| Compound | Symmetry | Theory | Static dielectric constant |
|---|---|---|---|
| Ba2SnSbAs | P3 | ML-r2SCAN and r2SCAN+rVV10 | 16.5 |
| K4Zr2ZnTe7 | C2/m, monoclinic | ML-r2SCAN and r2SCAN+rVV10 | 21.7 |
| CuSO4·5H2O | P-1 | ML-r2SCAN+U and HSE06 | 5.19 |
| ordered Sc2Sn3Te2.4Se3.6 | Aea2, orthorhombic | ML-r2SCAN+rVV10 | 69 |
| FeMoO3 | R-3 | ML-r2SCAN+U, with HSE06's ε∞ | 18.1 |
| Ti2VO4 | Fdd2, orthorhombic | ML-r2SCAN | 18.7 |
| Tb3CuSrS7 | P63 | ML-r2SCAN | 17.0 |
| C13H13AgN4O4S | P-1, triclinic | ML-HSE06 | 4.42 |
| Mg3Fe2(SiO3)6 | R-3c, rhombohedral | ML-r2SCAN+U and HSE06 | 7.4 |
| BaYAlTe4 | P2 | ML-r2SCAN+rVV10 | 13.1 |
| K4Rb3Al2Cr3O12 | P-1, triclinic | ML-r2SCAN+U, with HSE06's ε∞ | 8.7 |
| LuCuSe2 | P3m1, trigonal | ML-r2SCAN | 14.9 |
| CaLa2Ho4Mg2Te12 | P2/c, monoclinic | ML-r2SCAN | 17.0 |
| RePoS | F-43m, cubic | ML-r2SCAN | 19.0 |
| Sr2InNbO6 | P2_1/c, monoclinic | ML-r2SCANh | 24.3 |
| CuAlGaO4 | R3m, rhombohedral | ML-r2SCAN | 12.4 |
| ScAlSe3 | Ama2, orthorhombic | ML-r2SCAN and r2SCAN+rVV10 | 10.4 |
| Mg15Cu7W2O26 | P2_1, monoclinic | ML-r2SCAN | 15.6 |
| K4P4O12·2H2O | P-1, triclinic | ML-r2SCAN | 5.43 |
| BaY3Nb2AuO12 | P-1, triclinic | ML-r2SCAN | 18.9 |
| KSrCaYTe4 | Imma, orthorhombic | ML-r2SCAN and r2SCAN+rVV10 | 11.8 |
| ZnZrN2 | P3m1 | ML-r2SCAN | 37.6 |
| RbIn(SO4)2 | C2/m, monoclinic | ML-r2SCAN | 6.48 |
| Ca2LaCu2GaO7 | Ima2 | ML-r2SCAN | 16.4 |
| LaCeO2F2 | P2_1, monoclinic | ML-r2SCAN | 18.3 |
| CuTa3O8 | P2_1/c, monoclinic | ML-r2SCAN | 35.1 |
| Ra6Hf5GeO18 | C2/m, monoclinic | ML-r2SCAN | 37.7 |
| Mg2ZnTe3 | Cc, monoclinic | ML-r2SCAN and r2SCAN+rVV10 | 8.2 |
| C7H7Br | P2_1, monoclinic | ML-r2SCAN and r2SCAN+rVV10 | 3.80 |
| CaLa2BiTe4As3 | P3m1, trigonal | ML-r2SCAN and r2SCAN+rVV10 | 31.3 |
| Ca2O(SeO4) | C2/m, monoclinic | ML-r2SCAN and HSE06 | 7.9 |
| KIn2F7 | Cmmm, orthorhombic | ML-r2SCAN | 8.2 |